Estimates, from a fitted model

For each compound: ML-estimated forbidden gap [electron volts]; ML-estimated heat of formation [eV per atom]; ML-estimated melting point T_m [K]; ML-estimated dielectric constant; ML-estimated compression modulus [GPa]
Fe2CoO2 is 1.49, -1.13, 1513, 15, 150
Sn2SbSe2Br3 is 1.73, -0.55, 654, 34, 22
barium lutetium telluride (Ba3LuTe3) is 1.34, -1.69, 1764, 12, 32
CrO6OsSr1.7Ca0.3 is 0.98, -2.44, 2068, 20, 160
Sr3Bi1.06B0.291N0.679O0.05 is 0.71, -0.96, 1565, 23, 43
rubidium silver lead oxide (RbAg17Pb2O13) is 1.27, -0.40, 999, 12, 77
scandium thiophosphate is 2.52, -1.10, 1119, 9, 28
copper indium gallium sulfide (CuIn0.8Ga0.2S2) is 1.60, -0.64, 1328, 10, 71
lithium cobalt oxide (Li0.2Co0.8O) is 2.00, -1.46, 1691, 15, 160
cesium nitride (Cs3N) is 1.02, -0.11, 571, 11, 10
Li2Al2SiS6 is 4.43, -1.31, 1226, 7.3, 36
cesium indium zinc sulfide (CsInZnS3) [#63] is 3.25, -1.12, 1234, 9, 26
Sr1.88Ca0.12NiWO6 is 3.16, -2.63, 2188, 17, 150
lutetium zirconium sulfide (Lu2ZrS5) is 1.53, -2.09, 1843, 22, 90
LaHoSe3 is 1.52, -2.18, 1833, 20, 67
scandium vanadium oxide (ScV3O9) is 2.74, -2.66, 1247, 13, 36
Ag1.8Co0.2PdF6 is 2.03, -1.41, 713, 6.9, 43
Zr0.2Ta1.8N3.03O0.12 is 1.67, -1.25, 2289, 55, 290
AsS0.2Se0.8I is 1.75, -0.16, 549, 21, 17
iron arsenide (FeAs4) is 0.16, -0.18, 1123, 32, 110
silver lanthanum magnesium selenide (AgLaMgSe3) [#11] is 2.11, -1.46, 1388, 17, 52
CsRhS2 is 1.42, -0.88, 1329, 10, 50
Ba2BiAsSe5 is 1.20, -1.17, 1183, 36, 37
copper lithium aluminum oxide (Cu3LiAl2O6) is 2.24, -2.07, 1647, 10, 150